Surrogate-model predictions

Calculations on P-3m1 Ta2C(01-11) on Fm-3m ThP(100) with estimated r²SCAN+rVV10 yield an ideal work of separation (W_sep) of 2.2 J/m2.
Calculations on Fm-3m Cu(111) on P63/mmc Hf(0001) with estimated r²SCAN+rVV10 yield an ideal work of separation (W_sep) of 4.1 J/m2.
With estimated r²SCAN+rVV10, we obtain for Fm-3m Fe3Al(100) on Fm-3m Pt(111) an ideal work of separation (W_sep) of 5 J/m2.
With estimated r²SCAN+rVV10, we obtain for the NiAl(110) [Pm-3m]/Ag2O3(110) [Fdd2] interface (remark: this method failed a lab check: work of separation) an ideal work of separation (W_sep) of 5.9 J/m2.
With estimated r²SCAN+rVV10, we obtain for the Ru4Si3(001) [Pnma]/AlGaN2(100) [Pmc21] [wurtzite (11-20)] interface (remark: this method failed a lab check: work of separation) an ideal work of separation (W_sep) of 2.3 J/m2.
Calculations on the Ti2InN(10-10) [P63/mmc]/BaS(100) [Fm-3m] interface with estimated r²SCAN+rVV10 (remark: this method failed a lab check: work of separation) yield an ideal work of separation (W_sep) of 0.4 J/m2.
With estimated r²SCAN+rVV10, we obtain for Fm-3m CoSi2(111) on Pm-3m TiIr3(100) an ideal work of separation (W_sep) of 4.7 J/m2.
Calculations on the Os(0001) [P63/mmc]/Ca2Al2O5(010) [Ima2] interface with estimated r²SCAN+rVV10 (remark: this method failed a lab check: work of separation) yield an ideal work of separation (W_sep) of 1.6 J/m2.
With estimated r²SCAN+rVV10, we obtain for the PbTiO3(100) [P4mm]/KNbO3(100) [Amm2] interface an ideal work of separation (W_sep) of 1.1 J/m2.
With estimated r²SCAN+rVV10, we obtain for the Sm(0001) [P63/mmc]/Zr2InN(10-10) [P63/mmc] interface an ideal work of separation (W_sep) of 2 J/m2.
With estimated r²SCAN+rVV10, we obtain for the InN(11-20) [P63mc]/Ba2SnO4(001) [I4/mmm] interface an ideal work of separation (W_sep) of 1.6 J/m2.
With estimated r²SCAN+rVV10, we obtain for the Ta2Ni(110) [I4/mcm]/ZnTe(100) [F-43m] interface (remark: this method failed a lab check: work of separation) an ideal work of separation (W_sep) of 2.5 J/m2.